ML estimates for possibly hypothetical materials (not first-principles results)

SnSrF₄ (space group P4/nmm) / ML-r2SCAN+rVV10 / valence-band hole effective mass: 2.37 mₑ
BiZn₂LiS₄ (space group I4̄2m) / ML-r2SCAN / valence-band hole effective mass: 0.79 mₑ
Ni₃Sr₂O₈ (space group C2/m) / ML-r2SCAN+U / valence-band hole effective mass: 3.8 mₑ
C₄H₈Br₂O (space group C2/c) / ML-r2SCAN+rVV10 / valence-band hole effective mass: 5.3 mₑ
Ni₃Cu₂GaSbTeO₁₂ (space group P2₁2₁2₁) / ML-r2SCAN+U / valence-band hole effective mass: 12.6 mₑ
BeZnP₂ON₄ (space group Cmc2₁) / ML-r2SCAN / valence-band hole effective mass: 1.51 mₑ
Sr2AgCl6 (space group P4) / ML-r2SCAN+rVV10 / valence-band hole effective mass: 7.0 mₑ
Hf7ZrO16 (space group Fm-3m) / ML-r2SCAN, averaged at 300 K, over all directions / avg. mh*: 1.50 mₑ